Surrogate-model predictions

When a vanadium interstitial next to B on the Si site in 4H-SiC in P6₃mc, No. 186 is calculated with estimated HSE (remark: shallow levels aren't counted), the transition level above valence band (0/-1) is 3.06 eV.
We ran estimated HSE06 on Al on Si's site next to Ga on Si's site in β-Si3N4 (remark: shallow levels aren't counted) and found that its (-1/-2) level measured from the valence band maximum is 1.53 eV.
When an extra Mn atom between lattice sites with S occupying one O site as its nearest neighbour in β-Ga2O3 is calculated with estimated HSE06 (remark: shallow levels aren't counted), the +5/+3 charge-state transition energy above the VBM is 0.98 eV.
We ran surrogate HSE06 on substitutional C on the Hf sublattice next to substitutional Ta on the Hf sublattice in monoclinic HfO2 in P21/c (remark: shallow levels aren't counted) and found that its transition level for +1/-1 relative to the VBM is 4.01 eV.
We ran ML-estimated HSE06 on a complex of Be replacing a C atom and a Li_i interstitial in diamond (C) (remark: shallow levels aren't counted) and found that its ε(+1/0) referenced to the valence band edge is 0.37 eV.